A fitted model's guesses (not first-principles results):

At the ML-r2SCAN+rVV10 with HSE06 band edges level, P-4m2 AlInP2(100) [zincblende (110)] on Fm-3m PbSe(100) shows a valence band offset (AlInP₂ relative to PbSe) of -0.50 eV.

At the ML-r2SCAN+rVV10 with HSE06 band edges level, zinc aluminate (110) covered by barium zirconate (110) shows a valence band offset (BaZrO₃ relative to ZnAl₂O₄) of 0.02 eV.

At the ML-r2SCAN+rVV10 with HSE06 band edges level, NdAgSe₂(001) [P2₁/c] covered by calcium hexafluoroplatinate (01-12) (remark: 4f levels left out) shows a valence band offset (CaPtF₆ relative to NdAgSe₂) of -3.49 eV.

At the ML-r2SCAN+rVV10 with HSE06 band edges level, P42/nmc ZrO2(001) on Cccm SrGa2Te4(010) shows a valence band offset (ZrO₂ relative to SrGa₂Te₄) of -4.19 eV.

At the ML-r2SCAN+rVV10 with HSE06 band edges level, aluminum arsenide (110) covered by gallium(II) sulfide (0001) shows a valence band offset (GaS relative to AlAs) of -0.45 eV.

According to ML-r2SCAN+rVV10 with HSE06 band edges, strontium disulfide (001) covered by aluminum arsenide (110) has a valence band offset (AlAs relative to SrS₂) of -0.33 eV.

At the ML-r2SCAN+rVV10 with HSE06 band edges level, aluminum arsenide (110) covered by SrMg₂Bi₂(0001) shows a valence band offset (SrMg₂Bi₂ relative to AlAs) of 1.22 eV.

At the ML-r2SCAN+rVV10 with HSE06 band edges level, silicon(111) covered by Sm₂O₂Te(101), lattice match 2 (remark: 4f levels left out) shows a valence band offset (Sm₂O₂Te relative to Si) of -0.06 eV.

At the ML-r2SCAN+rVV10 with HSE06 band edges level, hexagonal molybdenum disulfide (0001) covered by MgPdF₆(0001) shows a valence band offset (MgPdF₆ relative to MoS₂) of -3.61 eV.

According to ML-r2SCAN+rVV10 with HSE06 band edges, magnesium metavanadate (201) covered by cubic cadmium sulfide (111)A has a valence band offset (CdS relative to MgV₂O₆) of 2.63 eV.

At the ML-r2SCAN+rVV10 with HSE06 band edges level, barium stannate (100) covered by SrN₆(001) shows a valence band offset (SrN₆ relative to BaSnO₃) of 0.58 eV.

At the ML-r2SCAN+rVV10 with HSE06 band edges level, titanium dioxide (100) [P4₂/mnm] covered by indium monoselenide (0001) [P6₃/mmc] shows a valence band offset (InSe relative to TiO₂) of 2.56 eV.

According to ML-r2SCAN+rVV10 with HSE06 band edges, ScPtSb(110) covered by lead chloride (101) has a valence band offset (PbCl₂ relative to ScPtSb) of -3.62 eV.

According to ML-r2SCAN+rVV10 with HSE06 band edges, Fm-3m MgO(100) on Ia-3 Tm2O3(110) (remark: 4f levels left out) has a valence band offset (MgO relative to Tm₂O₃) of -0.06 eV.

At the ML-r2SCAN+rVV10 with HSE06 band edges level, Ca₃SiO(110) covered by neodymium oxyselenide (0001) (remark: 4f levels left out) shows a valence band offset (Nd₂O₂Se relative to Ca₃SiO) of -2.64 eV.

At the ML-r2SCAN+rVV10 with HSE06 band edges level, SrN₆(011) covered by RbHoO₂(0001) (remark: 4f levels left out) shows a valence band offset (RbHoO₂ relative to SrN₆) of 3.89 eV.